Na<sub>5</sub>Sn<sub>2</sub>S<sub>3</sub>N<sub>5</sub> (Pnma) by ML-DFT-r2SCAN -> below-gap reflectance 0.117
Y<sub>4</sub>AgSbS<sub>8</sub> (R3m) by ML-r2SCAN+rVV10 and r2SCAN -> frequency of the strongest IR mode 216 cm^-1
Y3Cu14Si4Pt (P6/mmm) by ML-DFT-r2SCAN -> volume-normalized absorption cross section of a small nanosphere in water (700–1350 nm) 4.95 μm²/μm³
BaNiRhGa2 (I-4m2, #119) by ML-DFT-r2SCAN -> ε′(633 nm) -4.2
CdZnSeS (P31c) by ML-DFT-r2SCAN -> vibrational contribution to the free energy at 100 K 23.8 meV atom⁻¹
LiNbCrB<sub>6</sub> (P6<sub>3</sub>/mmc) by ML-DFT-r2SCAN -> absolute value of the spin polarization at E<sub>F</sub> 0.0 %
Ag<sub>8</sub>Al (P-31m) by ML-DFT-r2SCAN -> interband part of Im ε(ω) at a photon energy of 3 eV 3.10
YCr(GaO3)2 (R-3) by ML-r2SCAN+U -> inverse volume compressibility 181 GPa
Ca<sub>2</sub>Tc<sub>3</sub>O<sub>8</sub> (P-1) by ML-r2SCAN+U -> glass limit of κ<sub>lat</sub> 1.33 W/m·K
Na<sub>8</sub>ZrO<sub>6</sub> (P-1) by ML-DFT-r2SCAN -> linear pressure coefficient of E<sub>g</sub> 59 meV/GPa
CaO<sub>2</sub> (C2/c) by ML-DFT-r2SCAN -> Young's modulus (Y) 133 GPa
Ba<sub>9</sub>Te<sub>2</sub>C<sub>4</sub> (P2/c) by ML-DFT-r2SCAN -> stiffness coefficient c<sub>11</sub> 41 GPa
CaTi<sub>3</sub>Ir<sub>7</sub>Si<sub>7</sub> (P4/nmm) by ML-DFT-r2SCAN -> DOS at E<sub>F</sub> 0.402 per eV per atom
CaIr<sub>2</sub>Al<sub>10</sub> (Fmmm) by ML-DFT-r2SCAN -> absorptive part ε<sub>2</sub> of the interband dielectric function averaged from 800 to 2500 nm 42.8
Na2BiIn3 (R-3) by ML-r2SCAN+rVV10 -> reflectivity (650 nm) 64.8 %
LaIr (Pnma) by ML-DFT-r2SCAN -> largest sphere-integrated spin magnetic moment 0.20 Bohr magnetons